Surrogate-model predictions

monoclinic HfO2, Na–S complex (NaHf–SO)
functional: estimated hybrid DFT (HSE06)
binding energy of the complex (positive = bound) for Fermi energy at the conduction band edge: 0.67 eV

4H-SiC, Sc–Se complex (ScSi–SeSi)
functional: ML-hybrid DFT (HSE06)
binding energy of the complex (positive = bound) for Fermi energy at the valence band edge: 0.58 eV

monoclinic ZrO2 (space group P21/c), Li on Zr's site next to interstitial K
functional: ML-predicted hybrid DFT (HSE06)
binding energy of the complex (positive = bound) for Fermi energy at the conduction band edge: 1.57 eV

corundum (Al2O3), Si–Sn complex (SiAl–SnAl)
functional: ML-hybrid DFT (HSE06)
binding energy of the complex (positive = bound) for (Si_{Al}-Sn_{Al})^2- formed from Si_{Al}^- + Sn_{Al}^-: 1 eV